Learned estimates of DFT results for real and hypothetical materials.

We ran ML-r²SCAN on SrSeF6 in P1 and found that its crystal density is 4.10 g/cm³. We ran ML-r²SCAN on monoclinic CuLa2Y2 in C2/m and found that its fractional change in magnetic moment per fractional change in volume is 1.52. We ran ML-r²SCAN on NdZrTa3Ga4 in P-6m2 and found that its interband part of Im ε(ω) at a photon energy of 1.5 eV is 23.0. When the InSe(0001) [P-6m2]/La2O2Te(103) [I4/mmm] heterojunction is calculated with ML-r2SCAN+rVV10 with HSE06 band edges, the conduction band offset ΔEc (positive if lower in La2O2Te) is -2.57 eV. We ran ML-r2SCAN shifted to the HSE06 gap on RbKRhO4 in P21/m and found that its ideal solar cell efficiency η (thickness L = 0.5 μm, direct absorption) is 19.6 %. When La3Ir4Zn4 in Immm is calculated with ML-r²SCAN, the interband part of Im ε(ω) at a photon energy of 0.5 eV is 58. When Sc4MgZn3 in R-3m is calculated with ML-r²SCAN, the interband part of Im ε(ω) at a photon energy of 0.75 eV is 10.5. When tetragonal Sr2NiCuN in P4/mmm is calculated with ML-r²SCAN, the ρ0λ product is 20.2 ×10⁻¹⁶ Ω m².